About these data: all values are estimated by a machine-learned model of the named method and are neither calculated nor measured. Some random noise has been added.

This section concerns the nearest-neighbour configuration of C substituting for Mo and substitutional Al on the Te site in monolayer MoTe2 (remark: all defects neutral), whose defect-pair binding energy in ML-HSE06 is about 2.66 eV.
Density functional theory with ML-HSE06 puts the binding energy (separated minus paired, all defects neutral) for a complex of Ag occupying one Si site and one Sb atom in place of a host Ge atom at nearest-neighbour separation in SiGe, ordered as zinc blende (the real alloy is random) at 1.21 eV.
Note on a single Ni interstitial and an extra N atom between lattice sites on neighbouring sites in BAs (F-43m): pair binding energy (neutral charge states, negative if unbound) with ML-HSE06 is 1.96 eV.
The predicted binding energy (separated minus paired, all defects neutral) for the 1NN complex of Cd at a site normally held by Y with a single Y vacancy in Y2O3 (Ia-3), using ML-HSE06, is -1.1 eV.
As for a single Ru interstitial at the interface of Si(001) with an overlayer of amorphous Sc0.9Al0.1O1.5 (remark: an idealized interface; a learned potential made the glass), the interfacial segregation energy (energy at the preferred interface site, taking the semiconductor interior as zero) with ML-r2SCAN comes out at about -0.77 eV.
Density functional theory with ML-HSE06 puts the total binding energy (fully separated minus clustered, neutral charge states throughout) for a vacancy with one Zn and two Te on neighbouring lattice sites in Si at about 7.5 eV.
Property: neutral binding energy (referenced to the two isolated neutral defects, positive if pairing is favoured); system: a substitutional Ag atom and Ag at a site normally held by Ge in adjacent positions in the germanium lattice; ML-HSE06 value: 0.68 eV.
[ML-HSE06] The pair binding energy (energy of the isolated neutral defects minus that of the neutral pair) for the nearest-neighbour configuration of one Zr atom in an interstitial position and one N atom in an interstitial position in litharge-type SnO is 1.3 eV.
The ML-r2SCAN data give the interfacial dopant segregation energy for Rh3Se8 on Si(001) with N at a site normally held by Si at the interface (remark: an idealized interface) as about -2.66 eV.
The short answer is that the ML-r2SCAN+rVV10 work of separation after relaxation for an overlayer of Ru(0001) on In2O3(0001) (corundum structure) with 3.8 atoms/nm² of B at the buried interface (remark: this method failed a lab check: a work of adhesion's change between two substrates) is 2.6 J/m2.
The ML-r2SCAN+rVV10 prediction for the relaxed work of separation (impurity left on the energetically preferred surface) of rhombohedral trifluoride-type AlF3(01-12) coated with Sn(100), with 6.2 F atoms per square nanometre at the boundary (remark: this method failed a lab check: a work of adhesion's change between two substrates) is 0.8 J/m².
This section concerns the Au interstitial at the SiGe3(001) face beneath a layer of amorphous Y0.9Hf0.1O1.55 (remark: an idealized interface; a learned potential made the glass), whose segregation energy (minimum dopant energy over interface sites minus its energy within the semiconductor) in ML-r2SCAN is -2.2 eV.
The value we adopt for the ML-HSE06 pair stabilization energy (energy saved by combining two neutral defects into a neutral complex) of C on the O sublattice with a single C atom replacing O as its nearest neighbour in HfO2 (P21/c) is 4.23 eV.
The predicted pair binding energy (neutral charge states, negative if unbound) for W at an interstitial site paired with a single vacancy at nearest-neighbour distance in silicon, using ML-HSE06, is about 3.3 eV.
